Pb(100) on SrCaSn(100)
functional: ML-r2SCAN+rVV10 with HSE06 band edges
remark: this method failed a lab check
n-type Schottky barrier: 0.4 eV